1. Al<sub>0.9</sub>Si<sub>0.1</sub>O<sub>x</sub>N<sub>y</sub> glass (N/(N+O) = 0.38): ML-r2SCAN with HSE06's shift (remark: a learned potential made the glass; this method failed a lab check) estimated Tauc optical gap 4.59 eV
2. amorphous Si83La9Ca8 oxide: ML-r2SCAN with HSE06's shift (remark: a learned potential made the glass; this method failed a lab check) estimated Tauc optical gap 6.69 eV
3. Al<sub>0.44</sub>Ti<sub>0.42</sub>Hf<sub>0.14</sub>O<sub>1.78</sub> glass: ML-r2SCAN with HSE06's shift (remark: a learned potential made the glass; this method failed a lab check) estimated Tauc optical gap 4.24 eV
4. amorphous Ta76Ba24 oxide: ML-r2SCAN with HSE06's shift (remark: a learned potential made the glass; this method failed a lab check) estimated Tauc optical gap 4.83 eV
5. amorphous Si67Ca15Zr10Ni8 oxynitride with 40% N: ML-r2SCAN with HSE06's shift (remark: a learned potential made the glass; this method failed a lab check) estimated Tauc optical gap 3.99 eV
6. glassy Si<sub>31</sub>Sn<sub>69</sub>: ML-r2SCAN with HSE06's shift (remark: a learned potential made the glass; this method failed a lab check) estimated Tauc optical gap 0.48 eV
7. As<sub>98</sub>Sb<sub>2</sub> glass: ML-r2SCAN with HSE06's shift (remark: a learned potential made the glass; this method failed a lab check) estimated Tauc optical gap 0.91 eV
8. Ta<sub>0.63</sub>W<sub>0.28</sub>Nb<sub>0.09</sub>O<sub>2.64</sub> glass: ML-r2SCAN with HSE06's shift (remark: a learned potential made the glass; this method failed a lab check) estimated Tauc optical gap 4.16 eV
9. As<sub>5</sub>In<sub>38</sub>Te<sub>57</sub> glass: ML-r2SCAN with HSE06's shift (remark: a learned potential made the glass; this method failed a lab check) estimated Tauc optical gap 0.85 eV
10. Hf<sub>0.56</sub>B<sub>0.44</sub>O<sub>x</sub>N<sub>y</sub> glass (N/(N+O) = 0.63): ML-r2SCAN with HSE06's shift (remark: a learned potential made the glass; this method failed a lab check) estimated Tauc optical gap 3.42 eV
11. amorphous As26Y17Sb26Nb31: ML-r2SCAN with HSE06's shift (remark: a learned potential made the glass; this method failed a lab check) estimated Tauc optical gap 1.97 eV
12. B<sub>0.53</sub>Si<sub>0.47</sub>O<sub>x</sub>N<sub>y</sub> glass (N/(N+O) = 0.24): ML-r2SCAN with HSE06's shift (remark: a learned potential made the glass; this method failed a lab check) estimated Tauc optical gap 5.54 eV
13. Ge<sub>5</sub>Si<sub>47</sub>Te<sub>48</sub> glass: ML-r2SCAN with HSE06's shift (remark: a learned potential made the glass; this method failed a lab check) estimated Tauc optical gap 1.03 eV
14. glassy HfTiLaOx (Hf:Ti:La = 48:34:18): ML-r2SCAN with HSE06's shift (remark: a learned potential made the glass; this method failed a lab check) estimated Tauc optical gap 4.40 eV
15. Si<sub>0.88</sub>Ca<sub>0.12</sub>O<sub>x</sub>N<sub>y</sub> glass (N/(N+O) = 0.3): ML-r2SCAN with HSE06's shift (remark: a learned potential made the glass; this method failed a lab check) estimated Tauc optical gap 5.50 eV
16. Sn<sub>0.66</sub>Zr<sub>0.34</sub>O<sub>2</sub> glass: ML-r2SCAN with HSE06's shift (remark: a learned potential made the glass; this method failed a lab check) estimated Tauc optical gap 3.31 eV
17. Si<sub>0.55</sub>Al<sub>0.45</sub>O<sub>x</sub>N<sub>y</sub> glass (N/(N+O) = 0.39): ML-r2SCAN with HSE06's shift (remark: a learned potential made the glass; this method failed a lab check) estimated Tauc optical gap 5.27 eV
18. Ta<sub>0.5</sub>Al<sub>0.5</sub>O<sub>x</sub>N<sub>y</sub> glass (N/(N+O) = 0.33): ML-r2SCAN with HSE06's shift (remark: a learned potential made the glass; this method failed a lab check) estimated Tauc optical gap 3.67 eV
19. amorphous B57Ti43 oxide: ML-r2SCAN with HSE06's shift (remark: a learned potential made the glass; this method failed a lab check) estimated Tauc optical gap 4.33 eV
20. As<sub>58</sub>Se<sub>15</sub>Te<sub>27</sub> glass: ML-r2SCAN with HSE06's shift (remark: a learned potential made the glass; this method failed a lab check) estimated Tauc optical gap 0.84 eV
21. Si<sub>0.84</sub>Ti<sub>0.16</sub>O<sub>x</sub>N<sub>y</sub> glass (N/(N+O) = 0.07): ML-r2SCAN with HSE06's shift (remark: a learned potential made the glass; this method failed a lab check) estimated Tauc optical gap 4.45 eV
22. amorphous Al49Ba35Zr16 oxynitride with 59% N: ML-r2SCAN with HSE06's shift (remark: a learned potential made the glass; this method failed a lab check) estimated Tauc optical gap 3.10 eV
23. B<sub>0.57</sub>Al<sub>0.3</sub>Zn<sub>0.13</sub>O<sub>1.435</sub> glass: ML-r2SCAN with HSE06's shift (remark: a learned potential made the glass; this method failed a lab check) estimated Tauc optical gap 5.90 eV
24. amorphous As23Te60Se17: ML-r2SCAN with HSE06's shift (remark: a learned potential made the glass; this method failed a lab check) estimated Tauc optical gap 0.70 eV